Approximate values from a learned model for materials that may not exist (not simulated directly):

Formula  Symmetry  Method  r2SCAN gap without SOC [eV]
monoclinic As2 Au1 Cd1 K1  P2/c  ML-r2SCAN  0.5
triclinic Br3 H6 N2 O2 Ta1  P1̄  ML-r2SCAN  2.8
tetragonal Ag2 Cl4 Cs1 Li1  I4̄2m  ML-r2SCAN  2.4
cubic Ba1 Bi7 Ca9 Ni1 Sr1  F4̄3m  ML-r2SCAN  0.5
tetragonal Ag1 F5 Tl4  I4₁/a  ML-r2SCAN  2.6
orthorhombic Br2 F1 In1  Immm  ML-r2SCAN  3.1
K2HfCaTe4  P4/nmm  ML-r2SCAN  1.2
La(OH)I2  C2  ML-r2SCAN  3.1
orthorhombic Br6 Ce1 Li1 Na1  Pmc2₁  ML-r2SCAN  1.2
rhombohedral Be3 Ge1 N5 P1  R3  ML-r2SCAN  4.5
Si3S7  P21/c  ML-r2SCAN  2.8
C14H13Cl2NO2S  P-1  ML-r2SCAN  3.7
orthorhombic Ba2 Be1 F4 H5 Li1  Pna2₁  ML-r2SCAN  5.2
C19H20O4  P1  ML-r2SCAN  3.5
triclinic C₂₁H₁₄FClO₂  P1̄  ML-r2SCAN  2.7
monoclinic Ba1 Ge3 O10 Y2  P2₁/m  ML-r2SCAN  4.4
AuAsOSe  P21  ML-r2SCAN  2.1
Rb3KCaCl6  R-3c  ML-r2SCAN  5.9
monoclinic C₁₄H₁₆B₂BiO₄  C2/m  ML-r2SCAN  3.0
monoclinic As1 B3 O6  Cc  ML-r2SCAN  5.4
rhombohedral Mg2 O4 Pt1 S1 Zn2  R3  ML-r2SCAN  1.2
orthorhombic H5 Mg1 Na2 Rb1  Immm  ML-r2SCAN  3.5
triclinic Cd7 Cs1 Ir8 Rb7 S16 Zn1  P1  ML-r2SCAN  1.0
triclinic Al1 F2 I1 O4  P1  ML-r2SCAN  2.9